Estimates, from a fitted model

Columns: ML-estimated Debye temperature [K]; ML-estimated thermal conductivity κ [W/(cm K)]; ML-estimated linear thermal expansivity [10⁻⁶/K]
MnSbRhS$_5$ 264, 0.020, 12
GdAl$_2$Mn$_5$ 399, 0.09, 16
La$_2$Ir$_5$B$_4$ 327, 0.09, 7.7
orthorhombic AgNa$_2$P [C222$_1$, #20] 257, 0.015, 33
cubic Zn$_8$Ni$_5$ [I$\bar{4}$3m, #217] 379, 0.68, 16
Y2H2Ge 415, 0.032, 13
InNbNi2 231, 0.13, 13
TaCuS$_5$ 237, 0.024, 13
tetragonal ordered AlSb$_{0.75}$As$_{0.25}$ [I$\bar{4}$2m, #121] 314, 0.19, 4.6
Pt$_{0.6}$Au$_{0.4}$Sn 196, 0.40, 12
Sr0.5Ba0.5Mg2P2 388, 0.034, 12
MgNi$_3$Al$_9$ 544, 0.36, 13
cubic LiV$_{0.9}$Sb$_{0.1}$NiO$_4$ [Fd$\bar{3}$m, #227] 547, 0.034, 12
As2 Er1 Ru2 295, 0.13, 13
Ti3Al0.33Ga0.67 449, 0.067, 11
YbMn$_4$Ge$_{12}$ 364, 0.060, 16
Ti$_{0.84}$Ta$_{0.16}$ 300, 0.14, 8
CaGa$_{0.53}$Al$_{0.47}$Ge 308, 0.09, 16
DyGePd$_2$ 229, 0.08, 14
Mn$_3$Al$_2$Ge$_3$O$_{12}$ 607, 0.039, 6.3
NdNiAsO 278, 0.033, 14
SnH$_8$C$_2$P$_4$Cl$_2$O$_2$ 236, 0.012, 24
Ca$_3$InCl$_9$ 209, 0.011, 23
KCuHfTe$_3$ 157, 0.0079, 21
BNd$_2$Sc$_3$ 251, 0.08, 10
TmCoSn$_5$ 242, 0.18, 15
HfAl2C 483, 0.33, 9
Pd0.2Rh0.8 441, 1.1, 9
SrCeS$_3$ 274, 0.016, 12
NdMn$_2$B$_2$C 512, 0.10, 10
Y$_5$(SnSb)$_2$ 252, 0.055, 12
cubic Nb$_{0.8}$Co$_{0.85}$Ru$_{0.15}$As [F$\bar{4}$3m, #216] 373, 0.029, 11